Estimates, from a fitted model

Each compound, then its ML-estimated band gap [electronvolts]
Li0.39Zn0.5Si1.61Ga0.5N3 (space group Cmc21, No. 36): 4.83
ZnBiAgSe3: 0.88
Ca2YbNbS6 (space group C2/m): 1.40
Bi2SnBa3Se8: 0.87
InKO2: 3.81
Cu7Sr2As6O24: 2.53
Sc2Rb14Si3S16: 3.07
Ca0.95P2Pb0.05PdO7 (space group Imma, No. 74): 2.19